Rough figures, taken from calculations and perturbed at random.

The E<sub>c</sub> − E<sub>F</sub> at the interface that approximate r2SCAN+rVV10 with HSE06 band edges assigns to tetragonal BaHI(001) contacted by monoclinic Ni<sub>3</sub>Sn<sub>4</sub>(001) (remark: this method failed a lab check: a barrier's change between two metals on one substrate) is about 1.34 eV.
We report the approximate r2SCAN+rVV10 with HSE06 band edges E<sub>c</sub> − E<sub>F</sub> at the interface for cubic Mg<sub>2</sub>Sn(110) contacted by cubic Mo<sub>3</sub>Al<sub>2</sub>C(110) (remark: this method failed a lab check: a barrier's change between two metals on one substrate) as 0.60 eV.
Here the E<sub>c</sub> − E<sub>F</sub> at the interface for I4/mcm Mo5Si3(100) on P42/mnm MgTa2O6(100) (remark: this method failed a lab check: a barrier's change between two metals on one substrate) is given by approximate r2SCAN+rVV10 with HSE06 band edges as 0.74 eV.
Applied to Si(110) with a Sr overlayer, approximate r2SCAN with HSE06 band edges gives the E<sub>c</sub> − E<sub>F</sub> at the interface as about 0.2 eV.
If you need the E<sub>c</sub> − E<sub>F</sub> at the interface for rhombohedral RbDyO<sub>2</sub>(0001) contacted by tetragonal IrO<sub>2</sub>(100) (remark: this method failed a lab check: a barrier's change between two metals on one substrate; 4f levels left out), approximate r2SCAN+rVV10 with HSE06 band edges gives 4.14 eV.
Next is cubic ZrO<sub>2</sub>(111) contacted by cubic LiTl(111) (remark: this method failed a lab check: a barrier's change between two metals on one substrate), where approximate r2SCAN+rVV10 with HSE06 band edges puts the E<sub>c</sub> − E<sub>F</sub> at the interface at about 0.28 eV.
If you need the E<sub>c</sub> − E<sub>F</sub> at the interface for β-Ga<sub>2</sub>O<sub>3</sub>(001) with a TiAl<sub>2</sub> overlayer (remark: this method failed its lab check), approximate r2SCAN with HSE06 band edges gives about 0.2 eV.
The approximate r2SCAN+rVV10 with HSE06 band edges result for the E<sub>c</sub> − E<sub>F</sub> at the interface of orthorhombic LaOS(201) contacted by hexagonal Hf(10-11) (remark: this method failed a lab check: a barrier's change between two metals on one substrate) is about 1.07 eV.
